Estimates for ideal, clean interfaces

1. cubic Ir₃Ge₇(110)/skutterudite IrAs₃(110) interface: ML-predicted r²SCAN+rVV10 (remark: this method failed a lab check: work of separation) work of separation 2.33 J/m²
2. P-4m2 CdZnTe2(100) [zincblende (110)] on R-3m CuAlO2(01-12): ML-predicted r²SCAN+rVV10 work of separation 0.37 J/m²
3. P63/mmc Mo2GaC(10-10) on Fd-3m TiW(110) [bcc (110)]: ML-predicted r²SCAN+rVV10 work of separation 4.14 J/m²
4. delafossite PtCoO₂(0001)/hexagonal InGaO₃(0001) interface: ML-predicted r²SCAN+rVV10 (remark: this method failed a lab check: work of separation) work of separation 2.29 J/m²